compound	space group	case	theory	isotopically pure κ$_{ph}$ [W m⁻¹ K⁻¹]
Ag2ZnSiSe4	C2	at 300 K	ML-r2SCAN+rVV10	0.49